compound, symmetry, theory, interband ε2 (1.25 eV)
Ti9Ni3Pd5, Pmc21, ML-r²SCAN, 34
Ca4Mg, "C2/m, No. 12", ML-r²SCAN, 9
V12WSn3, "Pmmm, No. 47", ML-r²SCAN, 45
Zr6CuB, "I4/mmm, No. 139", ML-r²SCAN, 37
selenospinel CuRh2Se4, -, ML-r²SCAN, 7
Fe4MnPt5, "P63mc, No. 186", ML-r²SCAN, 29
NiAu3Bi8, R-3, ML-r2SCAN+rVV10, 48
Y5Si4, "C2/m, No. 12", ML-r²SCAN, 19
LaIn2Sb2, "Cmcm, No. 63", ML-r2SCAN+rVV10, 33
SnRu5Mo2, I4/mmm, ML-r²SCAN, 57
ZrAgBi2, "P4/nmm, No. 129", ML-r2SCAN+rVV10, 30
Sr2GeGa3, "Fmmm, No. 69", ML-r²SCAN, 10
Li24Co3PdPt4, "P-1, No. 2", ML-r²SCAN, 27
Pt7CuB2, I4/mmm, ML-r²SCAN, 36
HoRh2PdB, P4/mmm, ML-r²SCAN, 23
YCu4Ge, "Pmma, No. 51", ML-r²SCAN, 30
Fe3Cu2BIrRh3, P-3m1, ML-r²SCAN, 38
Lu2Cu3Si5, "Ibam, No. 72", ML-r²SCAN, 31
Nb6VGe4Mo4Pd24, "P4mm, No. 99", ML-r²SCAN, 43
IHf3As4, "P63/mmc, No. 194", ML-r²SCAN, 13
Mn15VAl4, P4/mmm, ML-r²SCAN, 24
EuAg2Ge2, "I4/mmm, No. 139", ML-r²SCAN, 16
Y2Pt3Si, "P-1, No. 2", ML-r²SCAN, 29
AlPdSb6, "P-6m2, No. 187", ML-r²SCAN, 42
CaLaNb, "R-3m, No. 166", ML-r2SCAN+rVV10, 31
Mo4Ir5Li, "Pmmm, No. 47", ML-r²SCAN, 38
Sc4CoGaAg2, P-6m2, ML-r²SCAN, 21
Yb3Ir4Ge13, "Pm-3n, No. 223", ML-r²SCAN, 23
Sr4MgSb3O12, "Im-3m, No. 229", ML-r²SCAN, 0.10
Ga6Ni3Pd16Pt3, P4/mmm, ML-r²SCAN, 45
LaNiCu2, "P-1, No. 2", ML-r²SCAN, 29
Er6Tm8Sn3S9, "I4/m, No. 87", ML-r²SCAN, 9